Predictions of a model fitted to DFT (not calculations)

Co(0001) on MoN-ended MoN(11−20) (δ-MoN structure) was studied in ML-r²SCAN+rVV10 (remark: this method failed a lab check), where its work of interfacial separation per unit area equals 3.6 J m⁻².